Estimated by a model fitted to DFT

I4/mcm Ta2Si(101) on I4/mcm CoSn2(101) by ML-estimated r²SCAN+rVV10 => work of interfacial separation 3.2 J/m^2
P21/c MoO2(010) on P4/ncc Sr3SiO5(110) by ML-estimated r²SCAN+rVV10 (remark: this method failed a lab check: work of separation) => work of interfacial separation 1.53 J/m^2
Cmcm CaSO4(100) on I4/mcm KN3(100) by ML-estimated r²SCAN+rVV10 => work of interfacial separation 0.77 J/m^2
RuAl(110) on KCl(001) (rock salt structure) by ML-estimated r²SCAN+rVV10 (remark: this method failed a lab check: a work of adhesion's change between two substrates) => work of separation (WoS) 0.43 J/m^2
Ti₅Al₂C₃(0001) on a La₂Si₂O₇(001) substrate by ML-estimated r²SCAN+rVV10 (remark: this method failed a lab check: work of separation) => work of interfacial separation 1.92 J/m^2
La(001) on TiSi2(001) (C54 structure) by ML-estimated r²SCAN+rVV10 (remark: this method has passed no lab check, and failed one on pairs that react) => work of separation (WoS) 2.33 J/m^2
K₂Te(111) on a MgAl₂C₂(0001) substrate by ML-estimated r²SCAN+rVV10 => work of interfacial separation 0.32 J/m^2
Ge₄As₂Te₇(0001) on a Bi₂O₃(10-1) substrate by ML-estimated r²SCAN+rVV10 => work of interfacial separation 0.22 J/m^2
Co₂MnAl(100) on a MgO(100) substrate by ML-estimated r²SCAN+rVV10 (remark: this method failed a lab check: work of separation) => work of interfacial separation 1.88 J/m^2
W₂B(001) on a TmN(100) substrate by ML-estimated r²SCAN+rVV10 (remark: this method failed a lab check: work of separation) => work of interfacial separation 3.26 J/m^2
TbN(100) on a Sr₄P₂O(001) substrate by ML-estimated r²SCAN+rVV10 => work of interfacial separation 0.78 J/m^2
P63/mcm Zr5Si3(10-10) on P4/nmm SnO(001) by ML-estimated r²SCAN+rVV10 (remark: this method failed a lab check: work of separation) => work of interfacial separation 1.48 J/m^2